Approximate values: calculated results with some random noise added.

Within approximate DFT-r2SCAN, the ε(4−/2−) − E<sub>v</sub> for C on Al's site next to a vacancy of O in alpha-Al2O3 (R-3c) (remark: C_Al–v_O(-2) can rearrange into a lower defect; C_Al–v_O(-4) can rearrange into a lower defect; C_Al–v_O(-4) may not be converged; C_Al–v_O can rearrange into a lower defect; the host may rearrange around C_Al–v_O(-4)) comes to 5.92 eV.
The approximate DFT-HSE06 result for the metastable E<sub>c</sub> − ε(3+/4+) of C on O's site in rutile SnO2 (P42/mnm) (remark: C_O(+4) may not be converged; the host may rearrange around C_O(+4)) is 0.30 eV.
With approximate DFT-r2SCAN, the energy change on moving the impurity from the interior of In<sub>0.5</sub>Ga<sub>0.5</sub>As to the interior of In<sub>0.5</sub>Al<sub>0.5</sub>As for substitutional P on the As site at the In<sub>0.5</sub>Al<sub>0.5</sub>As/In<sub>0.5</sub>Ga<sub>0.5</sub>As(001) interface (1.44×10¹⁴ cm⁻²) is about -0.09 eV.
According to approximate r²SCAN+rVV10 with HSE06 band edges, the conduction band offset E<sub>c</sub>(Si<sub>3</sub>N<sub>4</sub>) − E<sub>c</sub>(FeAs<sub>2</sub>) for the trigonal Si<sub>3</sub>N<sub>4</sub> (10-10)/orthorhombic FeAs<sub>2</sub> (010) interface equals about 3.80 eV.
Using approximate DFT-r2SCAN, we find that the E<sub>seg</sub> (relative to bulk Al<sub>0.25</sub>Ga<sub>0.75</sub>N) for Sb in place of N at the interface of Al0.25Ga0.75N on GaN(0001) (0.71×10¹⁴ per cm²) is -0.38 eV.
Based on approximate DFT-r2SCAN, the pairing energy for N<sub>O</sub>′ + F<sub>i</sub>′ → (N<sub>O</sub>-F<sub>i</sub>)′′ (isolated defects minus complex) for N on O's site next to interstitial F in InGaZnO4 (P2/m, an ordered alloy) (remark: N_O–F_i can rearrange into a lower defect; F_i can rearrange into a lower defect) is estimated at -0.4 eV.
We consider a C–C defect pair (C<sub>O</sub>–C<sub>Si</sub>) in low quartz (SiO<sub>2</sub>), for which the approximate DFT-HSE06 pairing energy for neutral pair from neutral constituents (isolated defects minus complex) is 2.68 eV.
Property: pairing energy for neutral pair from neutral constituents (isolated defects minus complex); system: a P–vacancy defect pair (P<sub>Si</sub>–Va<sub>Hf</sub>) in hafnon (HfSiO<sub>4</sub>) (remark: P_Si–v_Hf can rearrange into a lower defect); approximate DFT-HSE06 value: 5.62 eV.
The entry for the ruthenium (10-11) grain boundary containing interstitial nitrogen (site 2) and interstitial carbon (site 3) records the approximate LDA (VASP, on a learned potential's structure, mesh ang: 32) E<sub>seg</sub> per defect as about -0.3 eV.
Approximate DFT-HSE06 | the divacancy (Va<sub>C</sub>–Va<sub>C</sub>) in diamond (C) | pairing energy for Fermi energy at the conduction band edge (isolated defects minus complex) | 1.5 eV
The approximate DFT-r2SCAN prediction for the ε(0/+) − E<sub>v</sub> of a F–Y defect pair (F<sub>O</sub>–Y<sub>Hf</sub>) in ordered Hf<sub>0.5</sub>Zr<sub>0.5</sub>O<sub>2</sub> (Pc, modeled as an ordered alloy) is about 0.12 eV.
With the approximate HSE06+SOC (Ansatz) functional, the electron injection barrier shift for substitutional C on Si site 1 (6 Ti and 2 Si neighbors) in the film of the amorphous Ti<sub>0.50</sub>Si<sub>0.50</sub>/Si contact (sample 11) works out to 0.03 eV.
Turning to Zn hopping between interstitial positions in SiC (P6<sub>3</sub>mc, 4H, q=+2), the approximate DFT-r2SCAN upper limit of the migration energy for three-dimensional diffusion amounts to 1.43 eV.
Approximate DFT-r2SCAN metastable ε(2+/3+) − E<sub>v</sub> for a Ca–S defect pair (Ca<sub>Hf</sub>–S<sub>O</sub>) in monoclinic HfO<sub>2</sub>: 0.07 eV.
In the approximate DFT-r2SCAN description of a Cl–Li defect pair (Cl<sub>O</sub>–Li<sub>Zn</sub>) in zincite (ZnO), the E<sub>rel</sub> (lowest found at r = 3.23 Å, q = 0, zero at the nearest pair) is 0.5 eV.
Estimated work of separation per unit area for a film of tetragonal InGaSb<sub>2</sub> (100) [zincblende (110)] on monoclinic La<sub>2</sub>SiO<sub>5</sub> (010) (approximate r²SCAN+rVV10): about 1.7 J/m².
